A fitted model's guesses for real and hypothetical materials:

We ran ML-DFT-r2SCAN on Fr2Rb2CdCl6 [Aea2] and found that its r2SCAN electronic dielectric constant is 2.55. We ran ML-r2SCAN and HSE06 on PtBiF6 [P-1, #2] and found that its optical permittivity ε_opt is 3.20. When Ba3NdRu2O9 [P63/mmc] is calculated with ML-HSEsol, the optical permittivity ε_opt is 5.37. We ran ML-r2SCAN and HSE06 on AgCuF6 [P312, #149] and found that its optical permittivity ε_opt is 5.12. We ran ML-DFT-HSE06 on NaSr3Gd(PO4)3Cl [P-3, #147] and found that its optical permittivity ε_opt is 2.73. We ran ML-DFT-HSE06 on Rb2CaPuO6 [Fm-3m, #225] and found that its optical permittivity ε_opt is 3.90. When PtGe2O6 [P21/c, #14] is calculated with ML-r2SCANh, the optical permittivity ε_opt is 5.11. We ran ML-DFT-HSE06 on ZnRu3Te8 [Cm, #8] and found that its optical permittivity ε_opt is 15.4. When AcLaPa2Co4O12 [P21, #4] is calculated with ML-DFT-HSE06, the optical permittivity ε_opt is 4.65. We ran ML-DFT-HSE06 on C17H9Cl2NO3Pb [P-1] and found that its optical permittivity ε_opt is 3.41. When K2O [Fd-3m, #227] is calculated with ML-DFT-r2SCAN, the r2SCAN electronic dielectric constant is 2.88. We ran ML-DFT-r2SCAN on ReSiB3As4 [P3m1] and found that its r2SCAN electronic dielectric constant is 13.8. We ran ML-DFT-HSE06 on MgZnTiO4 [P4122] and found that its optical permittivity ε_opt is 3.97. We ran ML-DFT-HSE06 on Ca3MoO5 [Cc] and found that its optical permittivity ε_opt is 4.17. When CaMgBe4P4 [I-4m2, #119] is calculated with ML-DFT-r2SCAN, the r2SCAN electronic dielectric constant is 8.9. When NaLaZr2H8SeN6 [Cc] is calculated with ML-DFT-r2SCAN, the r2SCAN electronic dielectric constant is 4.49. We ran ML-r2SCAN and r2SCAN+rVV10 on AlTe [R3m, #160] and found that its optical permittivity ε_opt is 7.27. We ran ML-DFT-r2SCAN on Sm2SiO4Te [Pbcm, #57] and found that its optical permittivity ε_opt is 5.42. We ran ML-DFT-r2SCAN on RbZnAuS2 [Cccm, #66] and found that its r2SCAN electronic dielectric constant is 4.87. We ran ML-DFT-HSE06 on Li2Mn5Si5O16 [P1, #1] and found that its optical permittivity ε_opt is 2.78. When Y2In3N5 [P63/mmc, #194] is calculated with ML-DFT-HSE06, the optical permittivity ε_opt is 6.66. When Na4ThMo4O16 [P213, #198] is calculated with ML-HSE06, on the structure from r2SCAN+U, the optical permittivity ε_opt is 2.93. When KZnPO4 [Imm2, #44] is calculated with ML-DFT-HSE06, the optical permittivity ε_opt is 2.37. We ran ML-DFT-HSE06 on NaAuS [Fddd, #70] and found that its optical permittivity ε_opt is 5.21. When SbP3O9 [P2/m, #10] is calculated with ML-DFT-HSE06, the optical permittivity ε_opt is 2.76. When ordered Rb0.25Na0.75Li3GeO4 [I4/m, #87] is calculated with ML-DFT-r2SCAN, the r2SCAN electronic dielectric constant is 2.76. When Sr3MoO6 [Cc, #9] is calculated with ML-DFT-HSE06, the optical permittivity ε_opt is 3.80. When Cu3ScIr2O6 [C2/m, #12] is calculated with ML-r2SCAN+U and HSE06, the optical permittivity ε_opt is 6.43. When Na6ZnHg7O11 [P-1, #2] is calculated with ML-DFT-r2SCAN, the optical permittivity ε_opt is 4.09. When CsK4GeNCl6 [C2] is calculated with ML-HSE06, on the structure from r2SCAN+rVV10, the HSE06 electronic dielectric constant is 2.46. When CaAg2SiSe4 [I222] is calculated with ML-DFT-HSE06, the optical permittivity ε_opt is 6.62. We ran ML-DFT-HSE06 on CaZnO2 [P-4m2] and found that its optical permittivity ε_opt is 3.35.